Zr6La7Zn16 (Fm-3m), neutral La vacancy, La-rich
functional: ML-r2SCAN
ΔE<sub>f</sub> without atomic relaxation: 2.32 eV

cubic Hf<sub>6</sub>Mg<sub>19</sub>Zr<sub>3</sub>Pd<sub>7</sub> (Fm-3m, #225), neutral missing Pd atom, Pd-rich
functional: ML-r2SCAN
ΔE<sub>f</sub> without atomic relaxation: 2.91 eV

tetragonal SiO<sub>2</sub> (P4<sub>2</sub>/mnm, #136), neutral missing Si atom, Si-rich
functional: ML-r²SCAN+U
ΔE<sub>f</sub> without atomic relaxation: 15.9 eV

SrTi(NO4)2 (C2/c), neutral N vacancy, N-rich
functional: ML-r2SCAN
ΔE<sub>f</sub> without atomic relaxation: 7.9 eV

Y3PtZn3Sn2 (P-62m), neutral Sn vacancy, Sn-rich
functional: ML-r2SCAN
ΔE<sub>f</sub> without atomic relaxation: 2.59 eV

orthorhombic TiNb<sub>3</sub>Bi<sub>9</sub>O<sub>23</sub> (Immm, #71), neutral missing O atom, O-rich
functional: ML-r2SCAN
ΔE<sub>f</sub> without atomic relaxation: 3.81 eV

Sc2SbN (P4/nmm), neutral Sc vacancy, Sc-rich
functional: ML-r²SCAN+rVV10
ΔE<sub>f</sub> without atomic relaxation: 5.5 eV

rhombohedral Ta<sub>4</sub>Pd<sub>2</sub>Pb<sub>2</sub>O<sub>17</sub> (R-3, #148), neutral missing Pb atom, Pb-rich
functional: ML-r2SCAN
ΔE<sub>f</sub> without atomic relaxation: 7.1 eV

rhombohedral Ti<sub>5</sub>GaGeC<sub>3</sub> (R-3m, #166), neutral missing Ga atom, Ga-rich
functional: ML-r2SCAN
ΔE<sub>f</sub> without atomic relaxation: 2.49 eV

trigonal MnRhAs<sub>2</sub> (P-3m1, #164), neutral missing Rh atom, Rh-rich
functional: ML-r2SCAN
ΔE<sub>f</sub> without atomic relaxation: 1.76 eV

Ba2RhSi3 (P-62m), neutral Si vacancy, Si-rich
functional: ML-r2SCAN
ΔE<sub>f</sub> without atomic relaxation: 1.75 eV

tetragonal AgAuTi<sub>2</sub>S<sub>4</sub> (I-4, #82), neutral missing Ti atom, Ti-rich
functional: ML-r2SCAN
ΔE<sub>f</sub> without atomic relaxation: 4.65 eV

Ni3Bi2Te6 (R-3m), neutral Ni vacancy, Ni-rich
functional: ML-r²SCAN+rVV10
ΔE<sub>f</sub> without atomic relaxation: 0.68 eV

monoclinic Ta<sub>3</sub>Mn<sub>3</sub>Bi<sub>2</sub>W<sub>3</sub>O<sub>24</sub> (P2<sub>1</sub>/c, #14), neutral missing O atom, O-rich
functional: ML-r2SCAN
ΔE<sub>f</sub> without atomic relaxation: 4.14 eV

orthorhombic HfSe<sub>5</sub> (Cmcm, #63), neutral missing Se atom, Se-rich
functional: ML-r²SCAN+rVV10
ΔE<sub>f</sub> without atomic relaxation: 1.36 eV

rhombohedral Li<sub>5</sub>Zn<sub>2</sub>N<sub>3</sub> (R3m, #160), neutral missing N atom, N-rich
functional: ML-r2SCAN
ΔE<sub>f</sub> without atomic relaxation: 2.36 eV